ML estimates for known or invented materials (not first-principles results).

Calculations on LaVON$_2$ in P1 with ML-DFT-r2SCAN (remark: without LO-TO splitting) yield a maximum zone-center phonon frequency (no LO-TO splitting) of 913 cm-1. Calculations on SrTeO3 in P21/m with ML-DFT-r2SCAN (remark: without LO-TO splitting) yield a maximum zone-center phonon frequency (no LO-TO splitting) of 761 cm-1. With ML-r2SCAN+rVV10, we obtain for ScAs (scandium arsenide) in Fm$\bar{3}$m (remark: without LO-TO splitting) a maximum zone-center phonon frequency (no LO-TO splitting) of 234 cm-1. With ML-r2SCAN+U, we obtain for KFeF$_3$ (potassium iron fluoride) in C2/c (remark: without LO-TO splitting) a maximum zone-center phonon frequency (no LO-TO splitting) of 484 cm-1. With ML-DFT-r2SCAN, we obtain for TcC$_3$O$_3$Cl in I$\bar{4}$3m (remark: without LO-TO splitting) a maximum zone-center phonon frequency (no LO-TO splitting) of 2086 cm-1. With ML-r2SCAN+rVV10, we obtain for Cu$_4$ZrSe$_4$ (copper zirconium selenide) in I$\bar{4}$2m (remark: without LO-TO splitting) a maximum zone-center phonon frequency (no LO-TO splitting) of 294 cm-1. Calculations on Ir$_3$Si$_7$ (iridium silicide) in Im$\bar{3}$m with ML-DFT-r2SCAN (remark: without LO-TO splitting) yield a maximum zone-center phonon frequency (no LO-TO splitting) of 453 cm-1. With ML-DFT-r2SCAN, we obtain for AlSbO$_4$ in Pnc2 (remark: without LO-TO splitting) a maximum zone-center phonon frequency (no LO-TO splitting) of 822 cm-1.